According to ML-r2SCAN, the (116) surface of GdY(PO4)2 (I-4m2) has an IP of 7.3 eV. According to ML-r2SCAN, amorphous Co-Cu-Si alloy (25 at.% Cu and 18 at.% Si, balance Co) (remark: a learned potential made the glass) has an E_form of 0.0 eV/atom.